Estimated by a model fitted to DFT

Within ML-predicted HSE06, the (Ga_{C}–Pt_{C}) defect complex in 4H-SiC (space group P6_3mc) is found to have a binding energy (positive if they attract) (Ga_C(+1) + Pt_C(+2) → Ga_C–Pt_C(+3)) of 0.88 eV.

P on O's site next to Sn on Hf's site in monoclinic HfO2 (space group P21/c) was studied in ML-predicted HSE06, where its binding energy (positive if they attract) (P_O(-1) + Sn_Hf(0) → P_O–Sn_Hf(-1)) equals 0.83 eV.

The (Mg_{Zn}–O_{i}) defect complex in ZnGaInO4 (space group P2/m) (an ordered alloy) was studied in ML-estimated HSE06, where its binding energy (positive if they attract) (between neutral defects) equals 0.16 eV.

The (Se_{Si}–Fe_{i}) defect complex in Si was studied in surrogate HSE06, where its binding energy (positive if they attract) (Se_Si(+1) + Fe_i(0) → Se_Si–Fe_i(+1)) equals 0.43 eV.

The (Sr_{B}–Na_{i}) defect complex in hexagonal BN was studied in ML-HSE06, where its binding energy (positive if they attract) (between neutral defects) equals 5.36 eV.

Within ML-predicted HSE06, the (Y_{Ga}–F_{i}) defect complex in GaN is found to have a binding energy (positive if they attract) (Fermi level at mid-gap) of 0.76 eV.

The (Mn_{Zr}–Y_{Zr}) defect complex in m-ZrO2 was studied in ML-predicted HSE06, where its binding energy (positive if they attract) (Mn_Zr(-1) + Y_Zr(-1) → Mn_Zr–Y_Zr(-2)) equals -0.02 eV.

The (Ca_{Si}–V_{Zr}) defect complex in zircon-type ZrSiO4 was studied in ML-predicted HSE06, where its binding energy (positive if they attract) (between neutral defects) equals 3.22 eV.

Within estimated HSE06, the (Sr_{Al}–Y_{Al}) defect complex in AlN is found to have a binding energy (positive if they attract) (Fermi level at mid-gap) of -0.04 eV.

The (Re_{Ga}–K_{i}) defect complex in GaAs was studied in estimated HSE06, where its binding energy (positive if they attract) (Re_Ga(+1) + K_i(+1) → Re_Ga–K_i(+2)) equals -0.12 eV.

The (C_{Al}–Sc_{Al}) defect complex in α-Al2O3 was studied in ML-HSE06, where its binding energy (positive if they attract) (Fermi level at the valence band's top) equals 0.38 eV.

Within ML-predicted HSE06, the (Mg_{Si}–O_{i}) defect complex in quartz (SiO2) (space group P3_221) is found to have a binding energy (positive if they attract) (Mg_Si(+1) + O_i(0) → Mg_Si–O_i(+1)) of 2.7 eV.

Within surrogate HSE06, the (Zn_{In}–Li_{i}) defect complex in bixbyite In2O3 (space group Ia-3) is found to have a binding energy (positive if they attract) (Zn_In(0) + Li_i(+1) → Zn_In–Li_i(+1)) of 0.39 eV.

Within ML-HSE06, Lu on Hf's site next to Se on O's site in HfZrO4 (space group Pc) (an ordered alloy) is found to have a binding energy (positive if they attract) (Lu_Hf(-1) + Se_O(+4) → Lu_Hf–Se_O(+3)) of 0.96 eV.